# Approximate values from a learned model for real and hypothetical materials (not first-principles results)

CuZrSiGe (112) surface (No. 129) by ML-r2SCAN meta-GGA → vacuum work function 4.38 eV
PdNbB2 (101) surface (No. 62) by ML-r2SCAN meta-GGA → vacuum work function 4.34 eV
ScPt8Pr2 (001) surface (No. 38) by ML-r2SCAN meta-GGA → vacuum work function 4.02 eV
MnCuSrTe3 (210) surface (No. 11) by ML-r2SCAN meta-GGA → vacuum work function 4.61 eV
WCr2BiO8 (511) surface (No. 65) by ML-r2SCAN meta-GGA → vacuum work function 5.60 eV
Ca6Pt5Au (Immm), (310) surface by ML-r2SCAN meta-GGA → vacuum work function 2.93 eV
ZnRh2Cr9 (20-21) surface (No. 164) by ML-r2SCAN meta-GGA → vacuum work function 4.12 eV
dizirconium carbide (Zr2C) (No. 62), (100) slab by ML-r2SCAN meta-GGA → vacuum work function 3.59 eV